README: all listed values are machine-learned estimates of what the stated method would give and should not be cited as calculations or measurements. Some random noise has been added.

The short answer is that the ML-predicted r2SCAN dopant segregation energy (positive if the dopant prefers the semiconductor interior to every interface site) for the H interstitial where CaGe (CrB type) meets SiGe(001) (remark: an idealized interface) is -1.9 eV.
For substitutional Zn on the Si site adjacent to the F_i defect in Si (Fd-3m), ML-predicted HSE06 gives the binding energy (neutral pair relative to its separate neutral parts, positive if bound) as about 1.5 eV.
With ML-predicted HSE06, the pair binding energy for fluorite CaF2 with an extra Ru atom between lattice sites sitting right next to an interstitial Ti atom (remark: all defects neutral) is about 1.24 eV.
For B on a host lattice site at the amorphous Tm0.7Al0.3O0.91N0.39/SiGe3(001) interface (remark: an idealized interface; a learned potential made the glass), the ML-predicted r2SCAN segregation energy (energy change on moving the dopant from inside the semiconductor to its most stable interface site) is -0.9 eV.
ML-predicted r2SCAN+rVV10 puts the relaxed adhesion energy (work per area to split the interface, minimized over which surface keeps the impurity) for a layer of Cu(111) on a substrate of RuO2(100) (rutile structure) with 6.3e14 atoms/cm² of N sandwiched between them (remark: this method has passed no lab check, and failed one on pairs that react) at about 1.5 J/m2.
Going by ML-predicted HSE06, the capture energy (drop in energy on adding one neutral interstitial to the neutral cluster) for an interstitial Ag atom added to a vacancy with one N on neighbouring lattice sites in Si (Fd-3m) should be about 4.27 eV.
Result for the nearest-neighbour configuration of the B_i defect and one F atom in place of a host O atom in rock-salt MgO (remark: all defects neutral), ML-predicted HSE06 level, pairwise binding energy: 1.0 eV.
Here the work of separation for the Al3Sc(111)/4H-type SiC(11-20) junction incorporating B at an areal density of 4.7 nm^-2 (remark: not checked against measurements) is given by ML-predicted r2SCAN as 2.60 J/m².
The ML-predicted HSE06 defect-pair binding energy for the first-neighbour pair formed by Y occupying one Ge site and the Ni_Si substitutional defect in SiGe (F-43m) (remark: all defects neutral) is 1.9 eV.
For reference, the ML-predicted HSE06 defect-pair binding energy for one Au atom in place of a host Si atom and the Zn interstitial on neighbouring sites in SiGe, ordered as zinc blende (the real alloy is random) (remark: all defects neutral) is 2.20 eV.
In the case of silicon containing an interstitial H atom attached to the vacancy-dopant cluster Bi4V (remark: all defects neutral), the incremental interstitial binding energy from ML-predicted HSE06 is 0.6 eV.
In the ML-predicted HSE06 description of Si occupying one O site in the first coordination shell of substitutional P on the Hf site in HfO2 (Pca21) (remark: all defects neutral), the pair binding energy is 5.9 eV.
The entry for an interface holding F at an areal density of 11.6 nm^-2 between CuAu(101) and ZrO2(001) (tetragonal zirconia structure) (remark: not checked against measurements) records the ML-predicted r2SCAN relaxed separation work as 1.2 J/m2.
ML-predicted HSE06 | a pair of adjacent defects in SiGe, ordered as zinc blende (the real alloy is random) comprising one vanadium atom in an interstitial position and interstitial Nb | pairing energy (isolated neutral defects minus neutral pair, positive if bound) | about 0.8 eV
When one Zn atom in place of a host Al atom paired with an interstitial N atom at nearest-neighbour distance in wurtzite AlN (remark: all defects neutral) is treated with ML-predicted HSE06, the pair binding energy is about 1.3 eV.
